ML-r2SCAN+rVV10 with HSE06 band edges gives the Pb (110)/Sb2Te3 (0001) interface (remark: this method failed a lab check) an electron barrier of -0.3 eV.
ML-DFT-r2SCAN predicts that the V-Fe-Cr compound V4FeCr5 (P4/mmm) has a shear modulus of 75 GPa.
ML-DFT-r2SCAN predicts that the molybdenum nickel iridium oxide Mo3NiIr2O9 (P63/mmc) has a shear modulus of 82 GPa.
ML-DFT-HSE06 predicts that the scandium titanium oxide Sc2TiO5 (P1) has an electronic permittivity of 4.2.
ML-DFT-r2SCAN predicts that Hf15CrAl16 (P4/mmm) has an estimated band gap of 0.0 eV.
ML-r2SCAN+rVV10 with HSE06 band edges gives CuAu (101)/rock salt-structured BaO (110) an electron barrier of 1.2 eV.
ML-DFT-r2SCAN predicts that the Sr-Y-Cu-Sn compound SrYCu4Sn2 (C2/c) has an estimated band gap of 0.0 eV.
ML-r2SCAN+U gives FeSiNiO4 (Pnma) a shear modulus of 63 GPa.
ML-DFT-r2SCAN predicts that a (110)-oriented surface of half-Heusler HfPtSn (from the bulk band edges) has an ionization potential of 4.7 eV.
ML-DFT-r2SCAN gives ScIr2/Si (001), with Ge segregation an interface energy of -0.2 J/m².
ML-DD-RSH-CAM with spin-orbit coupling predicts that NaZr2TiSe6 (Pbcn) has an estimated band gap of 1.4 eV.
ML-DFT-r2SCAN predicts that a (0001)-oriented surface of titanium molybdenum carbide Ti3MoC4 (P63/mmc) has a work function of 3.4 eV.
an ML model of the study of adsorption in HSE06+D4 (starting from r2SCAN's structures) predicts that a (101)-oriented surface of Fe-Pd compound Fe7Pd3 (P4/nmm) has an adsorption energy of CO by HSE06+D4 of -1.9 eV.
ML-DFT-r2SCAN gives a (001)-oriented surface of molybdenum technetium nitride MoTcN (P4/nmm) a surface energy of 1.5 J/m2.
ML-DFT-r2SCAN gives RhN3(PO4)6 (R3) an electron effective mass of 16 m_e.
ML-DFT-r2SCAN gives a (110)-oriented surface of Ba2LuO3(O2) (Cm) an ionization potential of 3.8 eV.
ML-DFT-HSE06 gives the scandium hafnium oxide Sc2HfO5 (C2/c) (remark: without LO-TO splitting) a highest zone-center phonon of 759 cm-1.
ML-DFT-r2SCAN gives the (100) surface of Cd2Si9S20 (P-42m) a surface energy of 0.2 J/m2.
ML-DFT-r2SCAN predicts that MgV2S4 (Pnnm) has an electron effective mass of 2.2 m_e.
ML-DFT-r2SCAN predicts that amorphous SiO2/HfO2 with a mixed-oxide dipole layer (75% Cs, 25% Sr) (remark: a learned potential made the glass; this method failed a lab check; the HfO2 is largely crystalline) has a threshold shift of -2.06 V.
ML-r2SCAN+rVV10 gives amorphous As31Ge34Se35 (remark: a learned potential made the glass) a Young's modulus of 30 GPa.
ML-r2SCAN+rVV10 with HSE06 band edges predicts that Pm-3m TmIn3(111) on P-3m1 Ag2BaS2(0001) (remark: this method failed a lab check; 4f levels left out) has an electron barrier of 0.3 eV.
ML-DFT-r2SCAN predicts that the Sr-Co-In compound Sr3Co3In (Cmcm) has a formation energy of 0.0 eV/atom.
ML-DFT-r2SCAN predicts that Sn3AsO3F3 (R3) has a hole mass of 4 m_e.
ML-r2SCAN+rVV10 with HSE06 band edges gives Ta2Se/1L WS2 (remark: this method failed a lab check) an electron barrier of 0.2 eV.
ML-r2SCAN+rVV10 gives the francium lithium iridium chloride Fr2LiIrCl6 (C2) an electron effective mass of 1.7 m_e.
ML-r2SCAN+rVV10 with HSE06 band edges predicts that P4/mmm TaRu(101) on P-3m1 La2O2S(0001) (remark: this method failed a lab check) has an electron barrier of 0.8 eV.
ML-HSE06 with spin–orbit coupling gives the AlGaSb (50% Al)/MgS heterojunction (substrate: Zn0.875Cd0.125Se(001)) (remark: this method failed a lab check) a hole barrier from the first layer into the second of 2.5 eV.
ML-DD-RSH-CAM gives an O-site vacancy in Li2Zr(OsO3)2F2 (P2) (remark: further charges may be stable) a transition level above valence band (+1/0) of 1.3 eV.
ML-r2SCAN+rVV10 gives baddeleyite-type lutetium oxyfluoride a formation energy of -3.9 eV/atom.
ML-r2SCAN+rVV10 with HSE06 band edges gives Tl (0001)/1L BiOBr (remark: this method failed a lab check) an electron barrier of -0.5 eV.
ML-DFT-r2SCAN predicts that the crystalline VNb–a-HfO2 interface (remark: a learned potential made the glass; this method failed a lab check) has an effective work function of 3.8 eV.